Machine-learning estimates for possibly hypothetical materials:

ML-r²SCAN+rVV10 gives Ba2CuSnS5 [Cmc21] a formation enthalpy of -1.3 eV atom⁻¹. ML-r2SCAN gives Ti2Fe2Ir2ZnCu [P-4m2, tetragonal] a plasma frequency of 3.1 eV. ML-r²SCAN+U gives CaMn2AsO4 [C2] an estimated Eg of 1.2 eV. ML-r²SCAN+rVV10 with HSE06 band edges predicts that Hf2S(0001) deposited on Er2O2Se(0001) (remark: this method failed a lab check; 4f levels left out) has an n-SBH of 0.6 eV. ML-r2SCAN gives C2TiS4(013) [Imma, orthorhombic] a vacuum work function of 5.6 eV. ML-r²SCAN with HSE06 band edges gives TiCr2 on AlP(110) (remark: this method failed a lab check) an n-SBH of 0.5 eV. ML-r2SCAN gives Cr3B4/GaP(001) a specific interfacial energy of 1.8 J m⁻². ML-r2SCAN gives Pt7Zr [Fm-3m] a shear modulus μ of 71 GPa. ML-r2SCAN gives a neutral O vacancy in SrIr2O6 [P-31m] (O-rich) a formation enthalpy of 3.0 eV. ML-r²SCAN with HSE06 band edges predicts that NiSb2/InGaP2(001) (remark: this method failed a lab check) has an n-SBH of 1.0 eV. ML-r²SCAN+U gives the (111) surface of Zn2V2O7 [C2/m] an E_surf of 0.6 J m⁻². ML-r²SCAN with HSE06 band edges predicts that Ga on Ge's site in BeGeN2 [I-42d] (remark: further charges may be stable) has a (0/-1) CTL above the VBM of 0.7 eV. ML-r2SCAN gives BaY13Mg4Ag6Pd3 [Imm2] an estimated Eg of 0.0 eV. ML-r²SCAN on a learned potential's paths gives Ac vacancy (V_Ac) diffusion in Ac3Lu3Bi2Au6O21 [P1, triclinic] (ion charge: 3, path: the easiest) a migration energy barrier of 2.8 eV. ML-r2SCAN gives the (100) surface of Sr6Zr2O [C2/m] an E_surf of 0.4 J m⁻². ML-r²SCAN with HSE06 band edges predicts that a native N interstitial (N_i) in ordered Al0.5Ga0.5N [P212121, orthorhombic] (remark: further charges may be stable) has a (0/-1) CTL above the VBM of 2.8 eV. ML-HSE06 predicts that NbAlSb2O8 [Pm, monoclinic] has an estimated Eg of 3.1 eV. ML-r²SCAN+rVV10 gives the (001) surface of Ca3Ga2P4 [C2/c] an E_surf of 0.8 J m⁻². ML-r²SCAN+rVV10 with HSE06 band edges predicts that a PbZrO3(001)/RbF(100) stack has a valence-band edge of PbZrO3 above that of RbF of 3.5 eV. an ML model of a learned potential predicts that amorphous As87Ta13 oxide has a mass density ρm of 4.1 g/cc. ML-r2SCAN gives sodium germanate (Na2GeO3) [Cmc21, orthorhombic] a hole eff. mass of 6 m₀. ML-HSE06+SOC predicts that In0.125Ga0.875As/In0.75Al0.25As0.5P0.5 on GaAs(001) (remark: this method failed a lab check) has a conduction-band edge of In0.75Al0.25As0.5P0.5 above that of In0.125Ga0.875As of 0.1 eV. ML-r2SCAN gives La8Al9In2Ag9Rh6 [Pmma, orthorhombic] an estimated Eg of 0.0 eV. ML-r²SCAN+rVV10 with HSE06 band edges gives molybdite-type MoO3(100) covered by CuPd(110) an n-SBH of 0.4 eV.